{"formula": "Gd4Sn2S", "sg": "I-42d", "xc": "ML-DFT-r2SCAN", "bulk modulus [GPa]": 63}
{"formula": "B8 Ge1 Ta5", "sg": "R3̄", "xc": "ML-DFT-r2SCAN", "formation energy [eV/atom]": -0.64}
{"formula": "Mg2Pu5GeB2", "sg": "P4/mbm", "case": "Pu migration by the interstitial mechanism, path: the easiest", "xc": "ML-r2SCAN on a learned potential's paths", "migration barrier [eV]": 0.52}
{"formula": "tetragonal LaOF(001)/cubic NaBr(100) heterojunction", "xc": "ML-r2SCAN+rVV10 with HSE06 band edges", "valence offset (film less substrate) [eV]": 0.35}
{"formula": "Al1 Mo1 V2(100) surface", "sg": "Fm3̄m", "xc": "ML-DFT-r2SCAN", "work function [eV]": 3.90}
{"formula": "amorphous arsenic-selenium-sulfur (57 at.% As, 10 at.% Se and 33 at.% S)", "xc": "ML-r2SCAN+rVV10", "remark": "a learned potential made the glass", "density [g/cm³]": 3.78}
{"formula": "amorphous Hf89Lu11 oxide", "xc": "ML-r2SCAN with HSE06's shift", "remark": "a learned potential made the glass; this method failed a lab check", "estimated Tauc gap [eV]": 5.48}
{"formula": "Ca12 N2 P5", "sg": "C2/m", "xc": "ML-r2SCAN+rVV10", "bulk modulus [GPa]": 46.0}
{"formula": "Tl-doped Cu at 700 K", "xc": "ML-DFT-r2SCAN", "free energy of segregation to grain boundaries [eV]": -0.73}
{"formula": "Zr15S16", "sg": "Cm", "xc": "ML-DFT-r2SCAN", "estimated band gap [eV]": 0.00}
{"formula": "Sr2AlSiBO7", "sg": "P4mm", "xc": "ML-r2SCANh", "electronic permittivity": 2.95}
{"formula": "1T-TaSe₂ contact to ML WSe₂", "xc": "ML-r2SCAN+rVV10", "unrelaxed work of separation [J/m²]": 0.30}
{"formula": "amorphous Y57Si43 oxynitride with 40% N", "xc": "ML-DFT-r2SCAN", "remark": "a learned potential made the glass", "formation energy [eV/atom]": -2.64}
{"formula": "amorphous Mg55Si45 oxide", "xc": "ML-DFT-r2SCAN", "remark": "a learned potential made the glass", "static dielectric constant": 7.38}
{"formula": "As3 Hf8 S3 Se1", "sg": "R3̄m", "xc": "ML-DFT-r2SCAN", "bulk modulus [GPa]": 131}
{"formula": "Be2 Ga2 Mg1 N4(101) surface", "sg": "P2₁/c", "xc": "ML-DFT-r2SCAN", "ionization potential [eV]": 4.48}
{"formula": "Cu2 Fe1 Ge1 S4", "sg": "I4̄2m", "xc": "ML-DFT-r2SCAN", "remark": "without LO-TO splitting", "highest zone-center phonon [cm-1]": 364}
{"formula": "Mg2 O4 Ti1(001) surface", "sg": "I4/mmm", "case": "from the bulk band edges", "xc": "ML-DFT-HSE06", "ionization potential [eV]": 6.62}
{"formula": "ZrNi/N-terminated diamond(100) Schottky contact", "xc": "ML-r2SCAN with HSE06 band edges", "remark": "this method failed a lab check", "electron barrier [eV]": 3.53}
{"formula": "Cu1 Nb2 Ti1(113) surface", "sg": "P4/nmm", "xc": "ML-DFT-r2SCAN", "work function [eV]": 4.20}
{"formula": "C5 Cu2 Ge1 Ni4", "sg": "R3̄m", "xc": "ML-r2SCAN+rVV10", "remark": "without LO-TO splitting", "highest zone-center phonon [cm-1]": 1115}
{"formula": "melt-quenched amorphous silicon boron yttrium oxynitride (B/(Si+B+Y) = 0.24, Y/(Si+B+Y) = 0.15, N/(N+O) = 0.33)", "xc": "ML-DFT-r2SCAN", "remark": "a learned potential made the glass", "static dielectric constant": 7.18}
{"formula": "Ba1 Ca6 Hg1 Se6 Te2", "sg": "P2₁", "xc": "ML-r2SCAN and r2SCAN+rVV10", "static dielectric constant": 14.4}
{"formula": "N2 V1", "sg": "I4/mmm", "xc": "ML-DFT-r2SCAN", "plasma frequency [eV]": 4.25}
{"formula": "Ge4 Ho9 S2 Te7", "sg": "C2/m", "xc": "ML-DFT-HSE06", "remark": "4f levels left out", "estimated band gap [eV]": 0.00}
{"formula": "Rb5Nb2H9N12O42", "sg": "P21/c", "xc": "ML-DFT-r2SCAN", "estimated band gap [eV]": 3.50}
{"formula": "Al2 Ca3 P4", "sg": "Pnnm", "case": "carriers: holes", "xc": "ML-HSE06 with spin-orbit coupling where it matters, averaged at 300 K, over all directions", "mean hole mass in HSE06 [mₑ]": 0.50}
{"formula": "Nb₂AlC/AlGaN₂(0001) Schottky contact", "xc": "ML-r2SCAN with HSE06 band edges", "remark": "this method failed a lab check", "electron barrier [eV]": 1.63}
{"formula": "melt-quenched amorphous silicon yttrium strontium oxynitride (Y/(Si+Y+Sr) = 0.23, Sr/(Si+Y+Sr) = 0.22, N/(N+O) = 0.06)", "xc": "ML-DFT-r2SCAN", "remark": "a learned potential made the glass", "formation energy [eV/atom]": -3.12}
{"formula": "Cs2Si2Se11S", "sg": "Cm", "xc": "ML-r2SCAN+rVV10", "formation energy [eV/atom]": -0.57}
{"formula": "HfGe₂/Si(111) Schottky contact", "xc": "ML-r2SCAN with HSE06 band edges", "remark": "this method failed a lab check", "electron barrier [eV]": 0.43}
{"formula": "SrCoGe3", "sg": "Cmmm", "xc": "ML-DFT-r2SCAN", "formation energy [eV/atom]": -0.27}